Neural-network predictions.

[an ML model of a dielectric-dependent hybrid + SOC] β-Al0.75In0.5Ga0.75O3/β-AlGaO3 heterostructure, pseudomorphic on β-Al1.5In0.25Ga0.25O3(001) (remark: this method failed a lab check): conduction band offset ΔEc (positive if lower in the first layer) = 1.0 eV
[ML-r²SCAN with hybrid band edges] La2Hf2O7–Si interface (remark: a learned potential made the glass; this method failed a lab check): conduction-band offset ΔEc (barrier for electrons) = 1.8 eV
[ML-r2SCAN meta-GGA] amorphous Si24H27C49 at 1.954 g/cm³ (remark: a learned potential made the glass): DC dielectric constant = 7.3
[ML-r²SCAN+rVV10] YSbSe3 (Pnma), neutral Vac_Sb, under antimony-rich conditions: E_form = 2.5 eV
[ML-r2SCAN meta-GGA] nickel iridium germanide Ni8Ir2Ge (C2/m), (51-1) face: WF = 5.1 eV
[ML-GW (G₀W₀@r²SCAN)] DyCuS2 (R-3m) (remark: 4f levels left out): predicted bandgap energy = 2.8 eV
[ML-r²SCAN and r²SCAN+rVV10] YPS4 (I41/acd): high-frequency dielectric constant = 5.5
[ML-r2SCAN meta-GGA] AlAg2BO4 (Cmcm): bulk elastic modulus = 149 GPa
[ML-r²SCAN+U] strontium silver oxide SrAg2O4 (I41/a), neutral Vac_O, under oxygen-rich conditions: E_form = 1.7 eV
[ML-r²SCAN and r²SCAN+rVV10] GeSb4Se6S (P-3m1): high-frequency dielectric constant = 23
[ML-r2SCAN meta-GGA] amorphous Co78Mo13Sc9 (remark: a learned potential made the glass): ΔE_form = 0.1 eV/atom
[ML-r2SCAN meta-GGA] largely disordered Co3Tl on amorphous HfSiO4 (remark: a learned potential made the glass; this method failed a lab check): Φm,eff = 4.3 eV
[ML-r²SCAN+U] HgMnTeO6 (P312), (0001) face: IP = 7.1 eV
[ML-r2SCAN meta-GGA] Na3YBi2S6 (C2/m), neutral S vacancy, S-rich: E_form = 3.0 eV
[ML-DFT (PBEsol)] scandium titanium nitride Sc3Ti3N5 (Cm): predicted bandgap energy = 0.0 eV
[ML-r2SCAN meta-GGA] barium hafnium titanium oxide Ba8HfTi7O24 (P3m1), Ti/Hf site exchange, charge: 0: defect formation energy E_form of a closely spaced antisite pair = -0.1 eV